Calculated results with some random noise added

formula	case	functional	neutral complex dissociation energy [eV]
4H-SiC	substitutional As on the Si site and substitutional N on the C site side by side	approximate HSE06	1.99